Estimated by a model fitted to DFT

estimated HSE06 gives Lu replacing an Al atom next to Ti in place of one Al atom in rhombohedral LaAlO3 (remark: shallow levels aren't counted) a +2/+1 ionization level above the VBM of 0.2 eV.
ML-predicted HSE06 predicts that the nearest-neighbour pair of substitutional Y on the Ga site and an interstitial F atom in CuAu-I ordered InGaAs2 (P-4m2) (an ordered alloy) has a charge-neutral pair binding energy of 0.44 eV.
ML-estimated r2SCAN predicts that the P_Cu–V_Cu complex in Cu (Fm-3m) (fcc) has an energy barrier for diffusion (excluding formation) of 0.89 eV.
estimated HSE06 predicts that the nearest-neighbour pair of S on the O sublattice and the Mo-on-Al substitution in α-Al2O3 has a binding energy (positive if they attract) (Mo_Al(0) + S_O(0) → Mo_Al–S_O(0)) of 0.58 eV.
ML-estimated HSE06 predicts that the F_As-S_As pair in zinc-blende GaAs has a neutral binding energy of 0.55 eV.
surrogate HSE06 predicts that a missing Si atom next to a N atom at an interstitial site in zinc-blende SiGe (F-43m) (an ordered alloy) (remark: shallow levels aren't counted) has a position of the 0/-1 level above the VBM of 0.46 eV.
estimated r2SCAN gives Hf migration by the interstitial mechanism in BeO (P63mc) (wurtzite, charge +2) a migration enthalpy of 2.15 eV.
ML-estimated r2SCAN gives C migration by the vacancy mechanism in CdTe (F-43m) (zinc-blende, on Te's site, paired with a vacancy of Te, charge -2) a migration enthalpy of 1.84 eV.